# Predictions of a model fitted to DFT for possibly hypothetical materials (not first-principles results)

Crystal & Theory & Remark & Electron barrier from the substrate into the film [eV] \\
\hline
tetragonal BiOI(001) on monoclinic BiVO4(11-1), fit 4 & ML-r2SCAN+rVV10 with HSE06 band edges & - & -1.59 \\
F-43m ErNiSb(110) on Fd-3m Ge(110) & ML-r2SCAN+rVV10 with HSE06 band edges & 4f levels left out & -0.49 \\
orthorhombic La3TaO7(110) on cubic InSb(110) & ML-r2SCAN+rVV10 with HSE06 band edges & - & 2.24 \\
cubic CaF2(111) on monoclinic SrAl4O7(110), fit 2 & ML-r2SCAN+rVV10 with HSE06 band edges & - & 1.21 \\
tetragonal SrHCl(001) on hexagonal AlN(11-20) & ML-r2SCAN+rVV10 with HSE06 band edges & - & -1.10 \\
tetragonal Sr3Ti2O7(001) on half-Heusler TmNiSb(100) & ML-r2SCAN+rVV10 with HSE06 band edges & 4f levels left out & -0.17 \\
F-43m GaP(110) on Pnma SrCaSi(001) & ML-r2SCAN+rVV10 with HSE06 band edges & - & 0.68 \\
trigonal BaMg2As2(0001) on orthorhombic BaZnOS(010) & ML-r2SCAN+rVV10 with HSE06 band edges & - & 0.12 \\
rock-salt LiF(100) on perovskite GdScO3(100) & ML-r2SCAN+rVV10 with HSE06 band edges & 4f levels left out & 2.41 \\
cubic GaAs(100) on cubic Ar(100) & ML-r2SCAN+rVV10 with HSE06 band edges & - & -2.84 \\
cubic ScNiBi(110) on monoclinic La2Si2O7(011), fit 2 & ML-r2SCAN+rVV10 with HSE06 band edges & - & -2.38 \\
orthorhombic RuAs2(001) on 6H SiC(0001)B & ML-r2SCAN+rVV10 with HSE06 band edges & - & -0.73 \\
tetragonal BiOCl(001) on rhombohedral NaYS2(0001), fit 2 & ML-r2SCAN+rVV10 with HSE06 band edges & - & -3.30 \\
P42/mnm GeO2(110) on P42/mnm SnO2(100) & ML-r2SCAN+rVV10 with HSE06 band edges & - & 1.27 \\
perovskite PrScO3(100) on tetragonal BaTiO3(100) & ML-r2SCAN+rVV10 with HSE06 band edges & 4f levels left out & 2.56 \\
tetragonal SrHBr(001) on orthorhombic SrV2O6(001) & ML-r2SCAN+rVV10 with HSE06 band edges & - & 2.10 \\
Fd-3m Lu2Sn2O7(110) on F-43m VFeSb(100) & ML-r2SCAN+rVV10 with HSE06 band edges & - & 0.25 \\
tetragonal ZnF2(101) on cubic LuNiSb(100) & ML-r2SCAN+rVV10 with HSE06 band edges & - & 0.46 \\
rhombohedral AlF3(10-14) on cubic Si(100), fit 4 & ML-r2SCAN+rVV10 with HSE06 band edges & - & 2.26 \\
P-3m1 SrMg2As2(0001) on P42/mnm MgF2(100) & ML-r2SCAN+rVV10 with HSE06 band edges & - & -0.71 \\
Fdd2 Au2O3(110) on Fm-3m KCl(100) & ML-r2SCAN+rVV10 with HSE06 band edges & - & -2.70 \\
rhombohedral BaSnF6(11-20) on cubic ScN(100) & ML-r2SCAN+rVV10 with HSE06 band edges & - & 0.38 \\
rhombohedral MgPSe3(0001) on α-Ge3N4(10-10) & ML-r2SCAN+rVV10 with HSE06 band edges & - & -1.00 \\
trigonal CaMg2N2(10-11) on cubic Ge(111) & ML-r2SCAN+rVV10 with HSE06 band edges & - & 1.62 \\